Estimates, from a fitted model

Summary
H4AlN3
ML-estimated elastic modulus: 41.3 GPa
Er0.1Ho0.9's room-temperature ML-estimated Youngs modulus is 65 GPa.